According to ML-r2SCAN, against HSE06's band edges, Fe substituting for Zr in zircon-type ZrSiO₄ has a trap depth of the deepest defect level, relative to the nearest band edge of 1.7 eV.
According to ML-r2SCAN, against HSE06's band edges, a H interstitial defect in wurtz-stannite CdCu₂SiSe₄ has a trap depth of the deepest defect level, relative to the nearest band edge of 0.6 eV.
According to ML-r2SCAN, against HSE06's band edges, a Si interstitial defect in Al₂ZnGeN₄ (I4̄2m, #121) has a trap depth of the deepest defect level, relative to the nearest band edge of 1.7 eV.
At the ML-r2SCAN, against HSE06's band edges level, Mn on Ga's site in Sr5Ga6O14 (P21/c) shows a trap depth of the deepest defect level, relative to the nearest band edge of 2.2 eV.
According to ML-r2SCAN, against HSE06's band edges, a Zn interstitial defect in Pb₃O₄ (P4₂/mbc, #135) has a trap depth of the deepest defect level, relative to the nearest band edge of 0.7 eV.
At the ML-r2SCAN, against HSE06's band edges level, Au on Zn's site in CaZnOS (P63mc) shows a trap depth of the deepest defect level, relative to the nearest band edge of 1.6 eV.
According to ML-r2SCAN, against HSE06's band edges, a Li interstitial defect in TaBiO₄ (Pnna, #52) has a trap depth of the deepest defect level, relative to the nearest band edge of 0.6 eV.
According to ML-r2SCAN, against HSE06's band edges, Sb substituting for Zr in ZrBa₂O₄ (I4/mmm, #139) has a trap depth of the deepest defect level, relative to the nearest band edge of 0.8 eV.
According to ML-r2SCAN, against HSE06's band edges, Bi substituting for Sn in SnZnMgO₄ (P2₁/c, #14) has a trap depth of the deepest defect level, relative to the nearest band edge of 1.5 eV.
According to ML-r2SCAN, against HSE06's band edges, an Y antisite on the In site in YInO₃ (R3c, #161) has a trap depth of the deepest defect level, relative to the nearest band edge of 0.6 eV.
According to ML-r2SCAN+rVV10, against HSE06's band edges, a Cl interstitial defect in Ba₂BeS₃ (Pnnm, #58) has a trap depth of the deepest defect level, relative to the nearest band edge of 1.2 eV.
According to ML-r2SCAN+rVV10, against HSE06's band edges, interstitial H in AuAlTe2 (I-42d) has a trap depth of the deepest defect level, relative to the nearest band edge of 0.45 eV.
According to ML-r2SCAN, against HSE06's band edges, interstitial C in Be3Al2P4 (C2/c) has a trap depth of the deepest defect level, relative to the nearest band edge of 0.7 eV.
At the ML-r2SCAN, against HSE06's band edges level, Na substituting for Ga in GaMg₂SbN₄ (Pmn2₁, #31) shows a trap depth of the deepest defect level, relative to the nearest band edge of 1.1 eV.
According to ML-r2SCAN, against HSE06's band edges, Co substituting for Hf in GaHf₃BN₆ (P31c, #159) has a trap depth of the deepest defect level, relative to the nearest band edge of 1.0 eV.
According to ML-r2SCAN, against HSE06's band edges, Pd substituting for Nb in Nb₂Y₂₄O₄₁ (P222, #16) has a trap depth of the deepest defect level, relative to the nearest band edge of 1.8 eV.
At the ML-r2SCAN, against HSE06's band edges level, Nb substituting for In in InAs (F4̄3m, #216) shows a trap depth of the deepest defect level, relative to the nearest band edge of 0.14 eV.
According to ML-r2SCAN, against HSE06's band edges, interstitial H in LuNbO4 (C2/c) has a trap depth of the deepest defect level, relative to the nearest band edge of 1.3 eV.
At the ML-r2SCAN, against HSE06's band edges level, a Co interstitial defect in In₄GeSe₄ (Pa3̄, #205) shows a trap depth of the deepest defect level, relative to the nearest band edge of 0.43 eV.
At the ML-r2SCAN+rVV10, against HSE06's band edges level, Si substituting for S in BiS₂ (C2/m, #12) shows a trap depth of the deepest defect level, relative to the nearest band edge of 0.8 eV.
According to ML-r2SCAN+rVV10, against HSE06's band edges, Si substituting for P in In₆AsP₅ (P31m, #157) has a trap depth of the deepest defect level, relative to the nearest band edge of 0.18 eV.
At the ML-r2SCAN+rVV10, against HSE06's band edges level, As substituting for O in FCo₃O₄ (Pmn2₁, #31) shows a trap depth of the deepest defect level, relative to the nearest band edge of 1.0 eV.
According to ML-r2SCAN+rVV10, against HSE06's band edges, Cu substituting for Cd in MgCd₂S₃ (Cc, #9) has a trap depth of the deepest defect level, relative to the nearest band edge of 1.3 eV.
At the ML-r2SCAN, against HSE06's band edges level, Ag substituting for Ga in Ga₆Ca₅O₁₄ (Cmc2₁, #36) shows a trap depth of the deepest defect level, relative to the nearest band edge of 2.1 eV.
At the ML-r2SCAN, against HSE06's band edges level, interstitial B in InAl2P3 (Cc) shows a trap depth of the deepest defect level, relative to the nearest band edge of 1.1 eV.
At the ML-r2SCAN, against HSE06's band edges level, a H interstitial defect in ordered Sn₀.₇₅Ge₀.₂₅O₂ (Immm, #71) shows a trap depth of the deepest defect level, relative to the nearest band edge of 0.21 eV.
At the ML-r2SCAN, against HSE06's band edges level, a H interstitial defect in CoLa₃S₆ (R3̄, #148) shows a trap depth of the deepest defect level, relative to the nearest band edge of 0.7 eV.
At the ML-r2SCAN+rVV10, against HSE06's band edges level, Ge on As's site in AsS2 (P21) shows a trap depth of the deepest defect level, relative to the nearest band edge of 0.8 eV.
According to ML-r2SCAN, against HSE06's band edges, Sn substituting for La in Th₂LaCsO₆ (P2₁/m, #11) has a trap depth of the deepest defect level, relative to the nearest band edge of 2.0 eV.
At the ML-r2SCAN, against HSE06's band edges level, Zr on O's site in AgCuTi2O4 (Pmmn) shows a trap depth of the deepest defect level, relative to the nearest band edge of 0.7 eV.
According to ML-r2SCAN, against HSE06's band edges, Ti substituting for Al in AlZn₂CuTe₄ (I4̄2m, #121) has a trap depth of the deepest defect level, relative to the nearest band edge of 0.8 eV.
According to ML-r2SCAN, against HSE06's band edges, a vacant O site in BiPr₃O₇ (Cmcm, #63) (remark: 4f levels left out) has a trap depth of the deepest defect level, relative to the nearest band edge of 1.1 eV.